Estimates, from a fitted model

# ML-estimated bandgap [eV]; ML-estimated fusion temperature [kelvins]; ML-estimated low-frequency dielectric constant
LiSb(GeSe₃)₂ 1.64, 850, 20.3
InFO₂ 3.53, 1170, 9.2
La3W(BrO2)3 3.58, 1674, 18.0
TaBiW₂O₈ 1.67, 1432, 46.0
K₂ZrGe₂.₇Si₀.₃O₁₀ 5.08, 1494, 10.1
ordered BaSe₀.₂Te₀.₈ 3.09, 1962, 11.0
WS₀.₇₂Se₁.₂₈ 1.79, 1600, 12.1
Li2SiFe2Se6 1.29, 1024, 9.9
Ga₀.₄₆Ge₀.₅₄Se 1.62, 985, 12.1
Zn₂W₃O₈ (P6₃mc, no. 186) 1.83, 1640, 13.0
Na₀.₉₆K₀.₀₄CoC₄O₄ 3.86, 837, 3.58
InHg₄As₄.₄₃Br₁.₅₇ 1.30, 755, 19.2
KCaN 1.49, 1160, 12.9
AgTb₉Zn₄Se₁₇.₈Te₀.₂ 1.88, 1535, 14.7
CdRuI3BrCl 1.66, 629, 7.5
SrCs10Cd3Br18 4.62, 855, 6.5